| Formula | Space group | Method | Electronic zero-frequency reflectivity R(0) |
|---|---|---|---|
| SrCaCoF₆ | Cmme | ML-HSE06 hybrid DFT | 0.0364 |
| Ba₂TiTa₂O₆(BO₃)₂ | R3̄ | ML-r2SCAN+U and HSE06 | 0.101 |
| Li₂MgF₄ | P4₁22 | ML-HSE06 hybrid DFT | 0.0262 |
| SrIn₂Se₂Te₂ | P2₁/m | ML-HSE06 hybrid DFT | 0.200 |
| KNaLaNbO₅ | P4/nmm | ML-r2SCAN meta-GGA | 0.086 |
| Tl3TaSe4 | I-43m | ML-HSE06 hybrid DFT | 0.206 |
| NiSb₂S₄ | C2/m | ML-r2SCAN and r2SCAN+rVV10 | 0.280 |
| InTe₂ | P1̄ | ML-HSE06 hybrid DFT | 0.283 |
| VTeO₄ | Pbam | ML-HSE06 hybrid DFT | 0.136 |
| Ag₂CdSiTe₄ | P1̄ | ML-r2SCAN and r2SCAN+rVV10 | 0.250 |
| Sr3BCNBr2 | P21/c | ML-HSE06 hybrid DFT | 0.105 |
| SrLa2Nb2Zn3O12 | P2/c | ML-r2SCAN meta-GGA | 0.142 |
| K2SrAs4O12 | P4/mmm | ML-r2SCAN meta-GGA | 0.075 |
| Ga(HF2)F2 | C2/c | ML-HSE06 hybrid DFT | 0.0329 |
| Y(FCO₂)₃ | R3m | ML-r2SCAN meta-GGA | 0.0458 |
| RaNbF₆ | C2/m | ML-HSE06 hybrid DFT | 0.0397 |
| Cs₂RbCoF₆ | Immm | ML-HSE06 hybrid DFT | 0.0412 |
| Ag₃TeO₄ | P4₁22 | ML-HSE06 hybrid DFT | 0.162 |
| Cd₃AsO₄ | C2/c | ML-HSE06 hybrid DFT | 0.160 |
| AgRhAl₂Te₄ | C2/m | ML-r2SCAN and r2SCAN+rVV10 | 0.309 |
| Ca₃LaCo₅F₂₄ | C2 | ML-r2SCAN+U and HSE06 | 0.0435 |
| SrMgTe2 | Pnma | ML-r2SCAN and r2SCAN+rVV10 | 0.177 |
| VO(PO4) | Pnma | ML-HSE06 hybrid DFT | 0.099 |
| KErO₂ | R3̄m | ML-r2SCAN meta-GGA | 0.086 |
| CaCuScTe3 | Pnma | ML-HSE06 hybrid DFT | 0.252 |
| NiGeO₃ | R3̄ | ML-PBEsol+U | 0.134 |
| ScB₃S₆ | P2₁/c | ML-r2SCAN and r2SCAN+rVV10 | 0.187 |
| BiMg₂Se₃F | P2₁/m | ML-HSE06 hybrid DFT | 0.223 |
| SiF₄ | I4/mmm | ML-HSE06 hybrid DFT | 0.0245 |
| BaZn(BO₃)F | P6̄ | ML-r2SCAN meta-GGA | 0.0670 |
| K₃PO₄ | Pnma | ML-HSE06 hybrid DFT | 0.0418 |
| Ge2SbTe2 | R-3 | ML-r2SCAN and r2SCAN+rVV10 | 0.401 |